Output of a DFT surrogate for real and hypothetical materials (not simulated directly)

We ran ML-r2SCAN meta-GGA on Cr6NiTe2 (Pbam) and found that its mean linear CTE at 300 K is 18.5 ppm/°C.
When NbZr2GaS8 (I-42m) is calculated with ML-r2SCAN meta-GGA, the E_form is -1.29 eV per atom.
When Ta6Co2SiBIr3 (Pca21) is calculated with ML-r2SCAN meta-GGA, the bulk modulus B is 261 GPa.
When TaNi2Te2 (2L) is calculated with ML-r²SCAN+rVV10 (remark: this method failed a lab check), the ideal work of separation is 0.371 J m-2.
We ran ML-r²SCAN+rVV10 on RuO2(100) with an Os(0001) overlayer (remark: this method failed a lab check) and found that its work of separation W_sep is 2.75 J m-2.
We ran ML-r2SCAN meta-GGA on Sr5Ca (C2/m) and found that its bulk modulus B is 12.2 GPa.
When a Mo4GeC2(10-12) slab (P63/mmc) is calculated with ML-r2SCAN meta-GGA, the WF is 4.15 eV.
We ran ML-HSE06 hybrid DFT on a-AlSbTeS (atomic ratio Al:Sb:Te:S = 5:12:72:11) (remark: a learned potential made the glass) and found that its predicted electronic gap not counting tail states is 1.24 eV.
We ran ML-HSE06 hybrid DFT on TcNiAcO6 (P312) and found that its predicted Eg is 1.39 eV.
We ran ML-HSE06 hybrid DFT on C24H37AuCl4O10 (P-1) and found that its predicted Eg is 2.26 eV.
We ran ML-HSE06 hybrid DFT on FeNdRa2O5 (P21) and found that its electronic dielectric constant is 3.95.
When the HfTe2/BiOBr monolayer contact is calculated with ML-r²SCAN+rVV10, the ideal work of separation (unrelaxed) is 0.20 J m-2.
When the GaP(110)/Nb5Si3 interface is calculated with ML-r2SCAN meta-GGA, the interfacial energy γ is 1.10 J m-2.
We ran ML-r2SCAN meta-GGA on an amorphous SiO2/HfO2 stack with an oxide layer whose cations are 75% polonium and 25% strontium (remark: a learned potential made the glass; this method failed a lab check; the HfO2 is largely crystalline) and found that its threshold-voltage change (ΔVTH) is -0.943 V.
We ran ML-r²SCAN+rVV10 on C9H9Cr5O (P-1) and found that its hole effective mass is 13.1 m_0.
We ran ML-r²SCAN+rVV10 with HSE06 band edges on BeO(11−20) with a Cu(111) overlayer and found that its φBn is 5.15 eV.
When an ordered Zr0.8Ti0.2N(103) slab (Immm) is calculated with ML-r2SCAN meta-GGA, the surface energy is 1.56 J m-2.
When Y2MgPdO6 (P21/c) is calculated with ML-r2SCAN meta-GGA, the shear elastic modulus is 83 GPa.
When KTeO2F (P21/c) is calculated with ML-r2SCAN meta-GGA, the hole effective mass is 4.6 m_0.
We ran ML-r²SCAN+rVV10 on Ca2SrSe3 (P-3m1) and found that its E_form is -2.35 eV per atom.
We ran ML-r²SCAN+rVV10 with HSE06 band edges on CsPbCl3(100) with an YPd3(100) overlayer (remark: this method failed a lab check) and found that its φBn is 0.61 eV.
When the Ga0.9375Al0.0625Sb/Al0.8125In0.1875Sb heterojunction, coherently strained to (110)-oriented AlSb is calculated with ML-HSE06+SOC (remark: this method failed a lab check), the conduction-band offset (In0.1875Al0.8125Sb minus Al0.0625Ga0.9375Sb) is 0.58 eV.
When Ga3PtSc4 (P-1) is calculated with ML-r2SCAN meta-GGA, the room-temperature resistivity is 80 μΩ cm.
We ran ML-r2SCAN meta-GGA on Pt3LaB2 (P6/mmm) and found that its predicted Eg is 0.00 eV.
When Cmc21 Si2N2O(010) on Fm-3m SrO(100) is calculated with ML-r²SCAN+rVV10 (remark: this method failed a lab check), the work of separation W_sep is 2.11 J m-2.
When the interface between a-Ta0.6La0.4O2.1 and GaAs is calculated with ML-r²SCAN with hybrid band edges (remark: a learned potential made the glass; this method failed a lab check), the conduction-edge offset (Ta0.6La0.4O2.1 relative to GaAs) is 1.71 eV.
When a SnHgAg2Te4(001) slab (I-42m) (from the bulk band edges) is calculated with ML-r²SCAN+rVV10, the ionisation energy is 4.86 eV.
When a Ga4Sr3Sb4(123) slab (Immm) is calculated with ML-r2SCAN meta-GGA, the WF is 3.65 eV.
When a RhAgBa2O6(231) slab (I4/m) is calculated with ML-DFT (PBEsol), the WF is 5.10 eV.
When the AlGaAs2(110)/La2Ni3 interface is calculated with ML-r²SCAN with HSE06 band edges (remark: this method failed a lab check), the φBn is 0.77 eV.
We ran ML-HSE06 hybrid DFT on WSc17Si6O36 (P1) and found that its predicted Eg is 1.73 eV.
When AlRhTh (P-62m) is calculated with ML-r²SCAN, quasi-harmonic to first order, the direction-averaged linear expansion coefficient αL(300 K) computed with the r2SCAN functional is 9.8 ppm/°C.